* ZnGa2O4(110) covered by CaF2(110): ML-r2SCAN+rVV10 (remark: this method failed a lab check) work of separation W_sep 1.0 J/m2
* La3Co gate on amorphous HfO2: ML-DFT-r2SCAN (remark: a learned potential made the glass; this method failed a lab check) EWF 3.3 eV